# Learned estimates of DFT results for real and hypothetical materials

orthorhombic Ni5Si (Cmmm), (100) surface by ML-r²SCAN -> work function 4.90 eV
orthorhombic Ag2CuPTeSe3 (Pmn21), Sr_Ag defect by ML-HSE (remark: further charges may be stable) -> (+/0) level relative to the valence band maximum 0.83 eV
monoclinic Na2Mn(ScO3)(PO4) (P21/m) by ML-r²SCAN+U -> predicted band-gap energy 1.77 eV
trigonal CaBeO2 (P3121) by ML-HSE -> predicted band-gap energy 6.78 eV
cubic YSe(100) on a trigonal SiTe2(01-11) substrate by ML-r²SCAN+rVV10 (remark: this method failed a lab check) -> work of separation 1.50 J m-2
monoclinic Sr3CaSn8S5O15 (C2) by ML-r²SCAN+U and PBEsol+U -> static εr 14.8
tetragonal WPt2Cu (P4/mmm) by ML-r²SCAN -> plasma frequency 6.06 eV
rhombohedral YAuSn4Ge2 (R-3m) by ML-r²SCAN -> plasma frequency 4.71 eV
triclinic C14Li16ZnN2O12 (P-1) by ML-r²SCAN+rVV10 -> predicted band-gap energy 2.97 eV
BaCaSi (Pnma) by ML-r²SCAN (remark: without LO-TO splitting) -> highest Γ-point phonon frequency 231 1/cm
tetragonal Zn5Ca3Se8 (P-4), (110) surface by ML-r²SCAN -> specific surface energy 0.42 J m-2
Ni64Co36 glass by ML-r²SCAN (remark: a learned potential made the glass; the modulus is about 15% above a fully relaxed glass's) -> modulus of elasticity 140 GPa
tetragonal Bi3O4 (I4/mmm) by ML-r²SCAN -> predicted band-gap energy 0.00 eV
cubic LaPt2(100) on a rhombohedral Ba3As2O8(01-12) substrate by ML-r²SCAN+rVV10 (remark: this method failed a lab check) -> work of separation 1.23 J m-2
monoclinic SrCaSn2S4 (P2/m), (110) surface by an ML model of the study of adsorption in HSE06 (starting from r²SCAN's structures) -> adsorption energy E_ads of CO calculated with the HSE06 hybrid functional -0.27 eV
hexagonal KZr2O2N (P-6m2), (0001) surface by ML-RPBE -> energy of nitrogen adsorption with the revised Perdew–Burke–Ernzerhof (RPBE) functional 1.38 eV
monoclinic Y8MnFe4Sc2GaO24 (P21/c) by ML-r²SCAN -> B0 179 GPa
K2Ag (I4/mcm), (100) surface by ML-r²SCAN -> work function 2.14 eV
tetragonal Nb2Al2Ga7Ag2Pt9 (P4/mmm) by ML-r²SCAN -> plasma frequency 4.70 eV
triclinic Hf9Pa2H35C16N5O6 (P-1) by ML-r²SCAN+rVV10 -> electron effective mass m* 17.6 m0
Pd3B/GaP(001) stack by ML-r²SCAN -> interface energy 0.48 J m-2
trigonal UH2I2 (P-3m1) by ML-r²SCAN+rVV10 -> hole effective mass 10.1 m0
rhombohedral MnHf4(AsO4)6 (R-3) by ML-r²SCAN+U -> electron effective mass m* 0.63 m0
cubic Ca4GeHfO8 (F-43m), (110) surface by ML-r²SCAN -> ionisation energy 4.34 eV